Estimates, from a fitted model

# ML-estimated elastic constant c11 [GPa]; ML-estimated atomic volume [Å³]; ML-estimated melting point T_m [K]
Si7Ir3, 291 14.67 1742
Mn3Ga2(GeO4)3, 266 10.82 1687
CsNiH3, 37.9 15.81 697
Cd2Si, 107 21.9 854
Li1.08Mg4.92, 55 22.6 805
Mg0.07Ag0.93, 126 17.10 1179
SrH2O2, 87 11.96 1016
TiGe, 228 16.14 1821